Surrogate-model predictions

According to estimated HSE06, the nearest-neighbour pair of the Ni_Mo substitutional defect and Re at a site normally held by Mo in bulk 2H-MoS2 has a binding energy with pair and constituents neutral of 0.93 eV.

According to ML-predicted HSE06, a nearest-neighbor pair of a Mg atom occupying a Sn site and Ba in place of one Sn atom in rutile SnO2 has an association energy for Ba_Sn(-1) + Mg_Sn(-2) → Ba_Sn–Mg_Sn(-3) of 0.13 eV.

According to ML-estimated r2SCAN, the interstitial Mo atom [+3] in Y3Al5O12 in Ia-3d (garnet) has a migration barrier of 1.49 eV.

At the surrogate HSE06 level, the Mg_Ga-Cr_i complex in wurtzite GaN in P63mc shows a defect-pair binding energy for Mg_Ga(-1) + Cr_i(+3) → Mg_Ga–Cr_i(+2) of 1.98 eV.

At the surrogate HSE06 level, a single Y atom replacing Si next to the O_Si substitutional defect in Si2N2O in Cmc21 shows an energy gain upon O_Si(+1) + Y_Si(0) → O_Si–Y_Si(+1) of 2.01 eV.

According to estimated HSE06, Co at an interstitial site immediately neighbouring Cl occupying one C site in 4H-SiC has a binding energy of the complex formed via Cl_C(0) + Co_i(0) → Cl_C–Co_i(0) of 1.37 eV.

At the ML-HSE06 level, an Al substitutional on Si paired with the vanadium interstitial in tetragonal HfSiO4 (hafnium silicate) in I4_1/amd (remark: shallow levels aren't counted) shows a transition level above valence band (0/-1) of 5.48 eV.

According to estimated HSE06, the Ag-on-Zn substitution immediately neighbouring a single Be interstitial in zinc-blende ZnTe (remark: shallow levels aren't counted) has a position of the +1/-1 level above the VBM of 1.77 eV.

At the ML-estimated HSE06 level, a complex of substitutional N on the As site and Ge substituting for Ga at nearest-neighbour separation in zinc-blende GaAs in F-43m (remark: shallow levels aren't counted) shows a 0/-1 ionization level above the VBM of 1.13 eV.

According to estimated HSE06, Na on In's site next to interstitial Cu in bixbyite In2O3 (remark: shallow levels aren't counted) has a transition level above valence band (+1/0) of 1.21 eV.

At the ML-estimated HSE level, N on Si's site next to interstitial vanadium (V, which isn't a vacancy) in diamond cubic Si in Fd-3m shows an E_b for N_Si^0 + vanadium_i^+1 ⇌ (N_Si-vanadium_i)^+1 (> 0 is attractive) of 1.89 eV.

At the ML-predicted HSE06 level, the nearest-neighbour configuration of the C_i defect and Ga at a site normally held by P in zinc-blende InP in F-43m shows a charge-conserving binding energy for Ga_P(0) + C_i(0) → Ga_P–C_i(0) of 1.62 eV.

At the surrogate HSE06 level, the Mn_W substitutional defect in the first coordination shell of the K interstitial in 2H-WSe2 shows an energy gain upon Mn_W(-1) + K_i(+1) → Mn_W–K_i(0) of 0.53 eV.

At the ML-HSE06 level, a F_S substitution paired with P at a S site in 2H-WS2 (remark: shallow levels aren't counted) shows a charge transition level (0/-1) below the conduction band minimum of 0.34 eV.

At the estimated r2SCAN level, the P_O–V_O complex [-1] in HfO2 in Pca21 (polar orthorhombic) shows a rate-limiting migration barrier of 2.85 eV.

At the surrogate HSE06 level, the O_C-Mn_i pair in diamond (C) shows a defect-pair binding energy for O_C(-1) + Mn_i(0) → O_C–Mn_i(-1) of 5.73 eV.

At the ML-estimated HSE06 level, Ge substituting for Zr next to Zn on the Hf site in HfZrO4 in Pc (an ordered alloy) shows a reaction energy gain for Ge_Zr(0) + Zn_Hf(0) → Ge_Zr–Zn_Hf(0) of 0.62 eV.

According to estimated HSE06, interstitial Co next to interstitial Co in zinc-blende BAs has a binding energy (positive if they attract) (Co_i(0) + Co_i(+1) → Co_i–Co_i(+1)) of 0.32 eV.

According to ML-estimated HSE06, a Mo atom occupying an Al site beside substitutional B on the Al sublattice in 2H-AlN has an equilibrium binding energy at the conduction band's bottom of 0.6 eV.

According to estimated HSE06, Li replacing a Mg atom next to a C_i interstitial in rock-salt MgO (remark: shallow levels aren't counted) has a transition level above valence band (0/-1) of 3.99 eV.

At the estimated HSE06 level, Si on Ge's site next to interstitial Cr in α-Ge shows a pair binding energy at total charge +1 of 0.09 eV.

According to ML-estimated HSE06, substitutional Hf on the La site and interstitial Na side by side in hexagonal La2O3 has a binding energy of the complex formed via Hf_La(-1) + Na_i(+1) → Hf_La–Na_i(0) of 0.49 eV.

At the ML-estimated r2SCAN level, the +2 state of Ba(Ga) diffusing via V(Ga) in GaSb (zinc-blende) shows a migration barrier of 2.12 eV.

According to ML-predicted HSE06, a nearest-neighbor pair of tin replacing a zinc atom and boron replacing a zinc atom in wurtzite ZnO in P63mc has a binding energy of the pair in charge state +3 of -0.62 eV.

According to surrogate HSE06, interstitial C next to interstitial N in zircon-type ZrSiO4 (remark: shallow levels aren't counted) has a ε(+1/0) − E_V of 3.51 eV.

At the ML-estimated HSE06 level, a nearest-neighbor pair of a Sn atom occupying a Ga site and Ca at a Ga site in beta-Ga2O3 in C2/m (remark: shallow levels aren't counted) shows a (+1/0) level measured from the valence band maximum of 0.48 eV.

At the ML-estimated HSE06 level, one Si atom in place of a host Se atom and a single Be interstitial side by side in sphalerite ZnSe shows a binding energy (positive if they attract) (Fermi level at the valence band's top) of 0.4 eV.

According to estimated HSE06, the interstitial I atom carrying total charge +1 in In0.5Ga0.5As, with In and Ga in alternate (001) planes (the real alloy is mostly random) has a rate-limiting migration barrier of 0.9 eV.

At the estimated r2SCAN level, the Br_O–V_O complex, q = -1 in LiTaO3 (rhombohedral) shows an energy barrier for diffusion (excluding formation) of 3.83 eV.

According to ML-estimated r2SCAN, Br interstitial [+3] in BN in P63/mmc (hexagonal) has a migration energy of 0.62 eV.

At the ML-estimated HSE06 level, the Sn-on-Ga substitution immediately neighbouring the Ca_Ga substitutional defect in crystalline InGaZnO4, with Ga and Zn ordered in rows shows a binding energy of the neutral pair of 2.88 eV.

According to surrogate HSE06, interstitial K beside W replacing a Zr atom in monoclinic ZrO2 has a binding energy (positive if they attract) (W_Zr(-1) + K_i(+1) → W_Zr–K_i(0)) of 0.48 eV.